A fitted model's guesses for known or invented materials (not simulated directly):

Compound & Space group & System & Method & Remark & Result \\
\hline
(021)-oriented orthorhombic calcium indium germanide Ca3In2Ge surface & #63 & - & ML-r²SCAN & - & vacuum work function 3.02 eV \\
(023)-oriented orthorhombic Sc4SiC2 surface & #63 & - & ML-r2SCAN+rVV10 & - & vacuum work function 3.33 eV \\
BL Nb4Co2CdSe12 & - & - & ML-r2SCAN+rVV10 & this method failed a lab check & separation work 0.344 J/m² \\
cubic Ca18La4Sn6S3N5 & #225 & - & ML-GGA-PBEsol & - & shear elastic modulus 42.5 GPa \\
monoclinic Cd5Mn3O(PO4)6 & #15 & - & ML-r2SCAN+U & - & effective mass of a hole (m*_h) 7.9 m_e \\
(110)-oriented tetragonal intermetallic Hf3V surface & #82 & - & ML-r²SCAN & - & surface energy σ 1.92 J/m² \\
tetragonal mercury cadmium telluride HgCd4Te5 & #119 & substitutional Al impurity at the Hg site & ML-r2SCAN+rVV10 with HSE06 band edges & further charges may be stable & (1+/0) defect level above the top of the valence band 1.12 eV \\
Hf(0001)/ZnGa2O4(001) (spinel type) & - & - & ML-r2SCAN+rVV10 with HSE06 band edges & - & E_c − E_F at the interface 0.23 eV \\
Ni(001)/Ru-terminated RuSi(111) (caesium chloride type) & - & - & ML-r2SCAN+rVV10 & this method failed a lab check & work of interfacial separation per unit area 4.10 J/m² \\
Pd(111)/Y2SiO5(001) (X2 oxyorthosilicate type) & - & - & ML-r2SCAN+rVV10 & this method failed a lab check & work of interfacial separation per unit area 1.12 J/m² \\
(100)-oriented cubic magnesium titanium selenide MgTi3Se surface & #221 & - & ML-r²SCAN & - & surface energy σ 1.10 J/m² \\
Hf3Lu on amorphous HfO2 with 2 O/nm² between them & - & - & ML-r²SCAN & a learned potential made the glass & ideal work of separation with unrelaxed surfaces 3.95 J/m² \\
W2Tc3Al & P4/mmm & - & ML-r²SCAN & - & predicted bandgap 0.00 eV \\
cubic CdS(110) covered by BiOI(001) & - & - & ML-r2SCAN+rVV10 & this method failed a lab check & interface separation energy 0.23 J/m² \\
amorphous titanium tantalum tin oxide (Ti0.48Ta0.27Sn0.25O2.135) & - & - & ML-r2SCAN+rVV10 & a learned potential made the glass & modulus of elasticity in tension 111 GPa \\
cubic actinium tin iodide Ac3SnI3 & #214 & - & ML-r2SCAN+rVV10 & - & E_form -1.40 eV/atom \\
Ni/ZnO(10-10) contact & - & - & ML-r2SCAN with HSE06 band edges & this method failed a lab check & E_c − E_F at the interface 0.24 eV \\
tetragonal mercury zinc selenide HgZnSe2 & #115 & - & ML-r2SCAN+rVV10 & - & CBM effective mass 0.059 m_e \\
CuTe/Si(111) contact & - & - & ML-r²SCAN & - & specific interface energy γ_i 0.31 J/m² \\
La2O3 & P21/m & neutral La vacancy, La-rich & ML-r²SCAN & - & ΔE_f 11.75 eV \\
amorphous calcium aluminum silicon oxide (Ca0.35Al0.34Si0.31O1.48) & - & - & ML-r2SCAN+rVV10 & a learned potential made the glass & modulus of elasticity in tension 82 GPa \\
orthorhombic intermetallic Co6PdAg5 & #65 & - & ML-r²SCAN & - & shear elastic modulus 47.8 GPa \\
cubic iridium titanium silicide Ir2TiSi & #225 & pair of Ir_Ti and Ti_Ir antisite defects, charge: 0 & ML-r²SCAN & - & formation energy of a close antisite pair 1.13 eV \\
triclinic Y3InSi4N12 & #2 & substitutional S impurity at the N site & ML-HSE & further charges may be stable & (1+/0) defect level above the top of the valence band 2.81 eV \\